Surrogate-model predictions

ML-estimated r2SCAN+rVV10 run on In(101) deposited on BaHI(001) (remark: this method failed a lab check: work of separation) finished: interface separation energy = 0.2 J/m^2
ML-estimated r2SCAN+rVV10 run on Cmcm LaRh(010) on P4/mbm Mo3B2(100) finished: interface separation energy = 2.5 J/m^2
ML-estimated r2SCAN+rVV10 run on I4/mmm MoSi2(001) on I4/mcm Hf2Si(101) finished: interface separation energy = 3.8 J/m^2
ML-estimated r2SCAN+rVV10 run on SrMg(110) deposited on NiMnSb(110) finished: interface separation energy = 2 J/m^2
ML-estimated r2SCAN+rVV10 run on Pa-3 RuSe2(100) on I4/m Ba2CaWO6(110) finished: interface separation energy = 0.7 J/m^2
ML-estimated r2SCAN+rVV10 run on Pm(0001) deposited on Cd(10-11) finished: interface separation energy = 2.1 J/m^2
ML-estimated r2SCAN+rVV10 run on CdTe(100) deposited on CrN(100) finished: interface separation energy = 0.7 J/m^2
ML-estimated r2SCAN+rVV10 run on WC(10-11) deposited on SrTl(110) finished: interface separation energy = 2.1 J/m^2
ML-estimated r2SCAN+rVV10 run on Ca(001) on VSi-ended V3Si(001) (A15 structure) (remark: this method has passed no lab check, and failed one on pairs that react) finished: work of interfacial separation per unit area = 2.3 J/m^2
ML-estimated r2SCAN+rVV10 run on TaN(11−20) (ε-TaN type)–Ti(0001) interface (remark: this method has passed no lab check, and failed one on pairs that react) finished: work of interfacial separation per unit area = 4.7 J/m^2
ML-estimated r2SCAN+rVV10 run on Ta(100) deposited on ScS(100) finished: interface separation energy = 2.1 J/m^2
ML-estimated r2SCAN+rVV10 run on P63/mmc PdTe(0001) on P63/mmc Cr2AlC(10-10) finished: interface separation energy = 1.8 J/m^2
ML-estimated r2SCAN+rVV10 run on HfMo2(100) deposited on BaO(100) (remark: this method failed a lab check: work of separation) finished: interface separation energy = 2.3 J/m^2
ML-estimated r2SCAN+rVV10 run on P-6m2 TaN(10-10) on Fm-3m NbN(100) finished: interface separation energy = 2 J/m^2
ML-estimated r2SCAN+rVV10 run on P4/mmm FePd(001) on Fm-3m Co2MnGa(110) finished: interface separation energy = 4.3 J/m^2
ML-estimated r2SCAN+rVV10 run on I4/mmm Ba2ZnN2(001) on Pnma CsPbBr3(010) finished: interface separation energy = 1 J/m^2